Surrogate-model predictions for materials that may not exist

Formula  Space group  System  Theory  Result
BaP₂Si  C2/c  -  ML-r2SCAN+rVV10  average LTC at 300 K excluding isotope scattering, from r2SCAN Boltzmann transport calculations 1.37 W/(m·K)
K₂NaO₄V  C2/m  -  ML-r²SCAN  average LTC at 300 K excluding isotope scattering, from r2SCAN Boltzmann transport calculations 1.07 W/(m·K)
ClS  P21  at 300 K  ML-r2SCAN+rVV10  κL (isotopically pure) 0.89 W/(m·K)
NASICON-type Hf₂KO₁₂P₃  -  for T = 300 K  ML-r²SCAN  κL (isotopically pure) 1.46 W/(m·K)
NaMgAs  P-3  temperature: 300  ML-r²SCAN  average LTC at 300 K excluding isotope scattering, from r2SCAN Boltzmann transport calculations 2.35 W/(m·K)
Li₃O₄Ti  P4̄3m  -  ML-r2SCAN+rVV10  average LTC at 300 K excluding isotope scattering, from r2SCAN Boltzmann transport calculations 8.0 W/(m·K)
ordered CdTe₀.₂S₀.₈  I4̄m2  for T = 300 K  ML-r²SCAN  κL (isotopically pure) 3.9 W/(m·K)
B₂Ba₂O₆Zn  R3̄m  -  ML-r²SCAN  average LTC at 300 K excluding isotope scattering, from r2SCAN Boltzmann transport calculations 2.12 W/(m·K)
CdGeLi₄Sn₂Te₈  Pc  for T = 300 K  ML-r2SCAN+U  κL (isotopically pure) 1.27 W/(m·K)
B₂O₅Pb₂  P1  for T = 300 K  ML-r2SCAN+U  κL (isotopically pure) 1.27 W/(m·K)
Al₄In₆S₂₅Ti₅  P4̄m2  -  ML-r²SCAN  average LTC at 300 K excluding isotope scattering, from r2SCAN Boltzmann transport calculations 2.86 W/(m·K)
Ba2Si  Pnma  at 300 K  ML-r²SCAN  κL (isotopically pure) 1.04 W/(m·K)